# Neural-network predictions for real and hypothetical materials (not calculations)

According to ML-r2SCAN+rVV10, monoclinic C10H12Co2N2O10 in P21/c has a m*_h,∥c of 9.5 mₑ.

At the ML-r2SCAN+rVV10 level, monoclinic KSrI2Br in P21/m shows a m*_h,∥c of 2.57 mₑ.

At the ML-r²SCAN level, rhombohedral K2Ra(MoO4)2 in R-3m shows a m*_h,∥c of 6.3 mₑ.

According to ML-r²SCAN, orthorhombic Cu2GeO3 in Fdd2 has a m*_h,∥c of 8.1 mₑ.

At the ML-r²SCAN level, rhombohedral Na2MgBe2F8 in R-3m shows a m*_h,∥c of 10.9 mₑ.

At the ML-r²SCAN level, tetragonal CsCaH2Br in P4/mmm shows a m*_h,∥c of 1.57 mₑ.

At the ML-r2SCAN+rVV10 level, K2NaLiO2 in Ibam shows a m*_h,∥c of 3.0 mₑ.

At the ML-r2SCAN+U level, Mg3Fe3CuTeO10 in Cc shows a m*_h,∥c of 9.8 mₑ.

At the ML-r2SCAN+rVV10 level, rhombohedral CsLiGa2Cl8 in R-3 shows a m*_h,∥c of 12.2 mₑ.

At the ML-r²SCAN level, orthorhombic Ca3Ta8Au2O20 in Pbcm shows a m*_h,∥c of 2.08 mₑ.

According to ML-r²SCAN, trigonal ThLi2P2 in P-3m1 has a m*_h,∥c of 0.98 mₑ.

According to ML-r2SCAN+rVV10, tetragonal KCaSb in P4/nmm has a m*_h,∥c of 5.3 mₑ.

According to ML-r²SCAN, tetragonal Ba2AgNpO6 in I4/m has a m*_h,∥c of 1.79 mₑ.

At the ML-r²SCAN level, orthorhombic VMnPu2O8 in Cmmm shows a m*_h,∥c of 1.77 mₑ.

According to ML-r²SCAN, monoclinic CaScB3As2O7 in P21 has a m*_h,∥c of 2.13 mₑ.

At the ML-r2SCAN+rVV10 level, Ag2HgGeTe4 in I-4 shows a m*_h,∥c of 0.34 mₑ.

At the ML-r²SCAN level, Ra3Y4O9 in R-3 shows a m*_h,∥c of 3.0 mₑ.

At the ML-r2SCAN+rVV10 level, orthorhombic K3BaSr2Sb2As in Amm2 shows a m*_h,∥c of 1.13 mₑ.

According to ML-r2SCAN+rVV10, Ca8Bi4H2O in I4/mmm has a m*_h,∥c of 1.39 mₑ.

According to ML-r2SCAN+rVV10, monoclinic AcAg6BiTe6 in Cm has a m*_h,∥c of 0.64 mₑ.

According to ML-r²SCAN, orthorhombic LaBe2B4O8(BO3) in Pna21 has a m*_h,∥c of 6.2 mₑ.

According to ML-r²SCAN, rhombohedral Rb3PO3S in R3c has a m*_h,∥c of 14.3 mₑ.

According to ML-r2SCAN+U+rVV10, CaMgVF6 in P-31c has a m*_h,∥c of 38 mₑ.

At the ML-r²SCAN level, SrCu2CdF8 in Pmmm shows a m*_h,∥c of 15.7 mₑ.